Estimates, from a fitted model

Columns: ML-estimated bandgap [electron-volts]; ML-estimated Vickers hardness [GPa]; ML-estimated highest zone-centre phonon frequency [cm⁻¹]; ML-estimated energy of formation [eV atom⁻¹]; ML-estimated modulus of compression [GPa]
SiC0.98N0.02: 2.7, 28.4, 888, -0.34, 214
La₂Te₇Cl₂O₁₇: 4.0, 3.33, 778, -1.7, 42.3
ordered GaSb₀.₂As₀.₈ (F4̄3m, #216): 1.0, 6.0, 265, -0.36, 70
CsZn₂B₁.₂Al₁.₈O₇: 5.5, 6.8, 1220, -2.6, 70
LaH₅CS₂NO₈: 5.9, 2.07, 2989, -1.5, 36.1
Ag₀.₁Li₁.₉ZnSnSe₄: 1.8, 2.00, 360, -0.9, 37.9
Pd₂Eu₂Ba₂Cl₈O₂₇: 2.6, 1.99, 1106, -0.9, 30.3
Cd₂PHO₅: 4.5, 3.86, 2472, -1.9, 79
Na₀.₈Cu₀.₂In₅S₈: 2.0, 2.42, 359, -0.79, 62
CeO0.5S1.5: 1.9, 4.65, 457, -2.6, 88
ErSbO₃: 3.3, 5.1, 703, -2.7, 67
Tl2TeS2.85Se0.15: 1.6, 0.69, 350, -0.22, 20.8
CuK₂AsS₃: 2.0, 1.07, 413, -0.8, 20.4
Cd₀.₇Zn₀.₃O: 2.6, 3.92, 483, -1.4, 138
K₂AgBiBr₃.₉₃I₂.₀₇ (Fm3̄m, #225): 2.2, 0.62, 184, -1.1, 20.7
BiAg₄Ga₂In₃S₁₁: 1.9, 1.90, 371, -0.56, 49.4